At the ML-DFT (r2SCAN) level, BaInGaSiF$_{8}$ in P2, #3 (temperature: 300 K) shows a κ$_{L}$ (isotopically pure) of 0.47 W/(m K).
According to ML-r²SCAN+U, CrCuO$_{4}$ (chromium copper oxide) in Cmcm, #63 (temperature: 300 K) has a κ$_{L}$ (isotopically pure) of 6.8 W/(m K).
At the ML-r²SCAN+rVV10 level, ordered Cs$_{0.5}$K$_{0.5}$BaAs in P1, #1 shows a mean κ$_{lat}$ at 300 K with no phonon–isotope scattering (r2SCAN phonon BTE) of 0.53 W/(m K).
At the ML-DFT (r2SCAN) level, Ca3Al2N4 in C2/c (at 300 K) shows a κ$_{L}$ (isotopically pure) of 6.0 W/(m K).
At the ML-r²SCAN+rVV10 level, Fr6Si2SnGe3Te12 in Pmm2 (temperature: 300) shows a mean κ$_{lat}$ at 300 K with no phonon–isotope scattering (r2SCAN phonon BTE) of 0.240 W/(m K).
According to ML-DFT (r2SCAN), Be$_{6}$B$_{3}$TeAs$_{3}$Se$_{2}$S$_{3}$ in P3m1, #156 has a mean κ$_{lat}$ at 300 K with no phonon–isotope scattering (r2SCAN phonon BTE) of 83 W/(m K).
At the ML-DFT (r2SCAN) level, Ba$_{2}$Al$_{2}$SnO$_{7}$ (barium aluminum tin oxide) in P2$_{1}$, #4 (temperature: 300 K) shows a κ$_{L}$ (isotopically pure) of 3.5 W/(m K).
At the ML-r²SCAN+rVV10 level, Pb$_{4}$SiS$_{5}$ in P1, #1 shows a mean κ$_{lat}$ at 300 K with no phonon–isotope scattering (r2SCAN phonon BTE) of 0.67 W/(m K).
At the ML-r²SCAN+U level, Mg$_{2}$CrMo$_{3}$F$_{27}$ (magnesium chromium molybdenum fluoride) in Im$\bar{3}$, #204 (temperature: 300 K) shows a κ$_{L}$ (isotopically pure) of 0.86 W/(m K).
According to ML-DFT (r2SCAN), Cu2Rb2S4U in C2/m, no. 12 (absolute temperature 300 K) has a κ$_{L}$ (isotopically pure) of 1.70 W/(m K).
At the ML-r²SCAN+rVV10 level, NaCu$_{3}$S$_{2}$ (sodium copper sulfide) in Fd$\bar{3}$m, #227 (temperature: 300 K) shows a κ$_{L}$ (isotopically pure) of 0.92 W/(m K).
At the ML-DFT (r2SCAN) level, YSc$_{3}$O$_{6}$ (yttrium scandium oxide) in P4$_{3}$2$_{1}$2, #96 (temperature: 300) shows a mean κ$_{lat}$ at 300 K with no phonon–isotope scattering (r2SCAN phonon BTE) of 7.0 W/(m K).
At the ML-r²SCAN+rVV10 level, Tl$_{4}$Zr$_{3}$Se$_{8}$ (thallium zirconium selenide) in P4$_{1}$32, #213 (temperature: 300) shows a mean κ$_{lat}$ at 300 K with no phonon–isotope scattering (r2SCAN phonon BTE) of 0.44 W/(m K).
At the ML-r²SCAN+rVV10 level, NaAgAs$_{2}$Se$_{2}$S$_{2}$ in Cc, #9 shows a mean κ$_{lat}$ at 300 K with no phonon–isotope scattering (r2SCAN phonon BTE) of 0.51 W/(m K).
According to ML-DFT (r2SCAN), ordered BeZn$_{1.5}$Hg$_{0.5}$Se$_{2}$S in P2, #3 (temperature: 300) has a mean κ$_{lat}$ at 300 K with no phonon–isotope scattering (r2SCAN phonon BTE) of 3.9 W/(m K).
According to ML-DFT (r2SCAN), olivine-type Mg$_{2}$SiSe$_{4}$ has a mean κ$_{lat}$ at 300 K with no phonon–isotope scattering (r2SCAN phonon BTE) of 2.92 W/(m K).
According to ML-r²SCAN+U, ZnMn$_{3}$Cr$_{8}$O$_{16}$ (zinc manganese chromium oxide) in P31m, #157 (temperature: 300 K) has a κ$_{L}$ (isotopically pure) of 25.8 W/(m K).
At the ML-DFT (r2SCAN) level, Sr$_{3}$DySc$_{2}$PO$_{10}$ in I4$_{1}$/amd, #141 (temperature: 300 K) shows a κ$_{L}$ (isotopically pure) of 2.15 W/(m K).
According to ML-DFT (r2SCAN), scandium disilicate (Sc$_{2}$Si$_{2}$O$_{7}$) in P2$_{1}$/c, #14 (temperature: 300 K) has a κ$_{L}$ (isotopically pure) of 8.2 W/(m K).
According to ML-DFT (r2SCAN), MgScMoO4 in Imma (temperature: 300) has a mean κ$_{lat}$ at 300 K with no phonon–isotope scattering (r2SCAN phonon BTE) of 30.9 W/(m K).
At the ML-r²SCAN+rVV10 level, ZnAl$_{2}$Te$_{2}$Se$_{2}$ in P1, #1 (temperature: 300 K) shows a κ$_{L}$ (isotopically pure) of 7.8 W/(m K).
According to ML-DFT (r2SCAN), Gd$_{4}$Al$_{4}$O$_{11}$ (gadolinium aluminum oxide) in P1, #1 (temperature: 300 K) has a κ$_{L}$ (isotopically pure) of 7.1 W/(m K).
According to ML-r²SCAN+rVV10, MnZnGa16S22 in R3 has a mean κ$_{lat}$ at 300 K with no phonon–isotope scattering (r2SCAN phonon BTE) of 7.4 W/(m K).
According to ML-DFT (r2SCAN), Sr$_{4}$Sc$_{2}$In$_{3}$AgSe$_{11}$S in Cmc2$_{1}$, #36 has a mean κ$_{lat}$ at 300 K with no phonon–isotope scattering (r2SCAN phonon BTE) of 0.67 W/(m K).